Properties predicted by machine learning (not simulated directly):

At the ML-r²SCAN level, InPd8W3 (Pnnm) shows a colour CIELAB (L*) of 80.8.
According to ML-r²SCAN, Zr3Ti2Te3 (P63/mcm) has a colour CIELAB (L*) of 77.4.
At the ML-r²SCAN level, orthorhombic CaIrInSn (#36) shows a colour CIELAB (L*) of 73.2.
At the ML-r²SCAN level, Zr2Cu2Ni2PdPt (I-4m2) shows a colour CIELAB (L*) of 78.8.
According to ML-r²SCAN, orthorhombic Cu2Pt5In (#55) has a colour CIELAB (L*) of 84.7.
According to ML-r²SCAN, hexagonal PrAgSn (#194) has a colour CIELAB (L*) of 71.9.
At the ML-r²SCAN level, ScRh3P (I4mm) shows a colour CIELAB (L*) of 80.3.
At the ML-r²SCAN level, monoclinic GaAu5 (#8) shows a colour CIELAB (L*) of 87.5.
According to ML-r²SCAN, AgCu2ZrS4 (I-42m) has a colour CIELAB (L*) of 56.3.
According to ML-r²SCAN, LaAu4In2Ga (R-3m) has a colour CIELAB (L*) of 85.0.
According to ML-r²SCAN, Sc3InB4 (Pmmm) has a colour CIELAB (L*) of 71.6.
At the ML-r²SCAN level, hexagonal Y3Zn3Ag (#176) shows a colour CIELAB (L*) of 79.4.